Compound  Space group  Functional  Predicted band gap [eV]
Hf5Se2 (hafnium selenide)  I4_1/a  ML-DFT-r2SCAN  0.00